Estimates for ideal, clean interfaces

P-3m1 SnS2(0001) on I-42d CuAlS2(101)
functional: estimated r²SCAN+rVV10
work of separation: 0.26 J/m^2

cubic Co2MnSi(110) grown on tetragonal WSi2(110)
functional: estimated r²SCAN+rVV10
work of separation: 4.11 J/m^2